Neural-network predictions (not calculations).

## Bi5O7(NO3) (space group P21/c), Mg on Bi's site
ML-HSE06 results
remark: further charges may be stable
transition level above valence band (0/-1): 0.71 eV

## cubic BeS(110)/cubic NaBr(100) heterojunction
ML-r²SCAN+rVV10 with HSE06 band edges results
valence offset (film less substrate): 0.50 eV

## tetragonal NaHf2ThO8 (space group I-4m2)
ML-r²SCAN+U results
hole mass: 2.12 m_e

## monoclinic BaMo2O6 (space group C2/m), point defect v_{O}×, O-rich
ML-r2SCAN results
formation energy: 4.36 eV

## BaSnO3/NaTaO3 on Ca0.5Pb0.5HfO3(001)
an ML model of a dielectric-dependent hybrid+SOC results
remark: this method failed a lab check
hole barrier from the first layer into the second: -0.47 eV

## orthorhombic CaIn2S4 (calcium indium sulfide) (space group Cccm), point defect v_{Ca}×, Ca-rich
ML-r2SCAN results
formation energy: 7.30 eV

## rhombohedral Ba2CuO2Br (space group R-3m), at 300 K
ML-r²SCAN+rVV10 results
isotopically pure lattice thermal conductivity: 3.7 W/(m K)

## cubic Sc2ZrSr(311) surface (space group Fm-3m)
ML-r2SCAN results
work function: 2.79 eV

## Y2Se3 (space group Fddd), N on Se's site
ML-DD-RSH-CAM results
remark: further charges may be stable
transition level above valence band (0/-1): 0.47 eV

## AlCoS (space group Pmn21)
ML-HSE06 results
electronic permittivity: 16.7

## monoclinic ZnPdF4 (space group C2/c)
ML-r2SCAN results
estimated band gap: 1.70 eV

## orthorhombic Mg2CdZnO4(010) surface (space group Pmn21)
ML-r2SCAN results
surface energy: 1.13 J/m²

## Hg2ZnTe3 (space group Cc), (010) surface
ML-r2SCAN results
adsorption energy of NH3 by r2SCAN: -0.76 eV

## AlTeXeBr3 (space group F222)
ML-r²SCAN+rVV10 results
hole mass: 2.45 m_e

## PdGaF7 (space group P21/c), Zn on F's site, in the growth that favours it most
ML-r²SCAN with HSE06 band edges results
remark: further charges may be stable
formation energy with Fermi level in mid gap: 2.09 eV

## Ga(010) on YAlO3(010) (orthorhombic perovskite structure)
ML-r²SCAN+rVV10 results
remark: this method failed a lab check
work of separation: 1.77 J/m²

## β-In0.25Ga1.75O3/β-Al1.25Ga0.75O3 on β-Al0.75In0.5Ga0.75O3(001)
an ML model of a dielectric-dependent hybrid+SOC results
remark: this method failed a lab check
hole barrier from the first layer into the second: 0.16 eV

## CaBi2 on InP(110)
ML-r2SCAN results
interface energy: -0.12 J/m²

## 1L-MoSe2 in contact with ZrC(100)
ML-r²SCAN+rVV10 with HSE06 band edges results
remark: this method failed a lab check
electron barrier: 0.34 eV

## Aea2 Si2CN4(100) on P63/mmc BN(0001), fit 2
ML-r²SCAN+rVV10 results
remark: this method failed a lab check
work of separation: 0.28 J/m²

## CdI2-type PdTe2(0001) contact on rhombohedral LaAlO3(11-20)
ML-r²SCAN+rVV10 with HSE06 band edges results
remark: this method failed a lab check
electron barrier: 2.40 eV

## NZP-type SrZr4(PO4)6, point defect N_{O}
ML-HSE06 results
remark: further charges may be stable
transition level above valence band (0/-1): 2.61 eV

## trigonal Sr3In2Si2 (space group P312), point defect v_{In}×, In-rich
ML-r2SCAN results
formation energy: 1.45 eV

## monoclinic Y4AsTe2S (space group P2/m)
ML-r²SCAN+rVV10 results
plasma frequency: 3.25 eV

## Ba0.5Sr0.5ZrO3/NaSbO3 on Ba0.5Sr0.5Hf0.25Sn0.75O3(001)
an ML model of a dielectric-dependent hybrid+SOC results
remark: this method failed a lab check
electron barrier from the first layer into the second: -3.07 eV

## Ge(110)–HfW2 interface
ML-r²SCAN with HSE06 band edges results
remark: this method failed a lab check
electron barrier: 0.47 eV

## SrTh2H6 (space group P-3m1)
ML-r2SCAN results
resistivity at 300 K: 41.4 μΩ cm

## orthorhombic Y3Se2 (space group Pnma)
ML-r2SCAN results
formation energy: -1.59 eV per atom

## As6H4ClCu2N5 (space group Cc)
ML-r²SCAN+rVV10 results
hole mass: 4.1 m_e

## Mg2AuF5 (space group Cmcm)
ML-r²SCAN0 results
remark: without LO-TO splitting
highest zone-center phonon frequency: 564 cm⁻¹

## orthorhombic SbSe2(001) surface (space group Cmcm)
ML-r²SCAN+rVV10 results
work function: 5.02 eV

## cubic InP(110)/monoclinic SrBi2O4(100) heterojunction
ML-r²SCAN+rVV10 with HSE06 band edges results
valence offset (film less substrate): 1.61 eV